Estimated by a model fitted to DFT

[ML-estimated r2SCAN+rVV10] hexagonal PtSb(10-10)/cubic HfN(100): work of separation = 1.59 J/m^2
[ML-estimated r2SCAN+rVV10] CoAl(110)–YF3(010) (β-YF3 structure) interface (remark: this method failed a lab check: a work of adhesion's change between two substrates): work of separation = 0.31 J/m^2
[ML-estimated r2SCAN+rVV10] Ca(111) on HfO2(101) (tetragonal zirconia structure) (remark: this method failed a lab check: a work of adhesion's change between two substrates): work of separation = 1.06 J/m^2
[ML-estimated r2SCAN+rVV10] hexagonal CdSe(10-10)/cubic CaTe(100): work of separation = 0.45 J/m^2